These calculated values have been blurred a little, so none is exact.

In approximate r2SCAN (Ansatz, unrelaxed, k points: 4), the dopant segregation energy referenced to the bulk associated with the Ga-doped a-Co0.50Si0.50/Si contact (sample 2, dopant on Si site 2 in plane 4, with 4 Si neighbors) is about -0.08 eV.
For the dopant segregation energy referenced to the bulk of the As-doped a-Ti0.50Si0.50/Si contact (sample 26, dopant on Si site 4 in plane 4, with 4 Si neighbors), approximate HSE06 + spin-orbit coupling yields -0.16 eV.
Within approximate HSE06 + spin-orbit coupling, the dopant segregation energy referenced to the bulk for the Sn-for-Si substitution in layer 2 of a-Ti0.50Si0.50/Si interface sample 16 (site 4, NN: 3 Ti + 3 Si) comes to -0.55 eV.
The approximate HSE06 + spin-orbit coupling dopant segregation energy referenced to the bulk for Se substituting for Ge in plane 3 (site 3, 3 Ge and 1 Si neighbors) at the a-Ti0.62(Si,Ge)0.38/Si0.5Ge0.5 interface, sample 4 is about -1.4 eV.
The approximate HSE06 + spin-orbit coupling prediction for the dopant segregation energy referenced to the bulk of Sb substituting for Si on the film side of the interface between Si and amorphous Ti0.50Si0.50 (sample 3, site 4, coordinated by 7 Ti and 3 Si) is 0.45 eV.
At the approximate r2SCAN (Ansatz, on VASP's structure, k points: 4) level, the dopant segregation energy referenced to the bulk for the S-doped a-Ti0.50Si0.50/Si contact (sample 19, dopant on Si site 1 in plane 2, with 4 Si neighbors) is -2.1 eV.
For reference, the approximate r2SCAN (VASP, relaxed, force limit: 0.01, spin orbit: False) dopant segregation energy referenced to the bulk for the Sn-doped a-Mo0.33Si0.67/Si contact (sample 3, dopant on Si site 1 in plane 4, with 4 Si neighbors) is about 0.34 eV.
Q: What is the approximate r2SCAN (Ansatz, unrelaxed, k points: 4) dopant segregation energy referenced to the bulk for B for Si in plane 2 (site 1, with 4 Si as neighbours) at a contact of amorphous Ti0.50Si0.50 on Si, sample 26? A: about -0.75 eV.
For a system consisting of the B-doped a-Ti0.50Si0.50/Si contact (sample 1, dopant on Si site 1 in plane 5, with 4 Si neighbors), the approximate r2SCAN (VASP, relaxed, k points: 6) dopant segregation energy referenced to the bulk is -0.6 eV.
In this work, the dopant segregation energy referenced to the bulk for B for Ge in plane 3 (site 3, with 2 Ge and 2 Si as neighbours) at a contact of amorphous Ti0.62(Si,Ge)0.38 on Si0.5Ge0.5, sample 1 at the approximate HSE06 + spin-orbit coupling level is about -0.45 eV.
